1. La2SnTe2Se2 [P1]: ML-r2SCAN+rVV10 hole density of states mass 0.86 m_e
2. Cu2ZnGeSe2S2 [Fmm2]: ML-r²SCAN vibrational free energy (200 K) 9.4 meV/atom
3. Cr17Pu3TcO35F [P1]: ML-r²SCAN lead of parallel spins over the best other order -29 meV per magnetic atom
4. Sm8Sn7InSb16 [I-4m2]: ML-GGA-PBEsol Young's modulus 79 GPa
5. diselenium dichloride [P21/c]: ML-r2SCAN+rVV10 density 3.35 g/cm³
6. CeEr3S6 [P21/m]: ML-r²SCAN Debye temperature of the mean phonon frequency 351 K
7. ordered In0.75Al0.25Sb [P-43m], H interstitial, in the growth that favours it most: ML-r2SCAN+rVV10 with HSE06 band edges (remark: further charges may be stable) formation energy with Fermi level at valence band top (charge 0) 2.20 eV
8. LaSmMg3Zn3Pt4 [Cmm2]: ML-r²SCAN mean sound speed 2.12 km/s